Calculated results with some random noise added

{"compound": "YF3", "space_group": "Pnma", "system": "Ag migration by the interstitial mechanism, orthorhombic, charge +1", "method": "approximate DFT-r2SCAN", "migration barrier along [0 1 0] [eV]": 0.74}
{"compound": "bixbyite In2O3", "system": "vacancy-mediated Mg diffusion on the In sublattice, 4- charge state", "method": "approximate DFT-r2SCAN", "remark": "The guest and the vacancy have formal charges of one sign, so they may repel, and be kept together only by the definition", "E_mig for 3D diffusion [eV]": 2.01}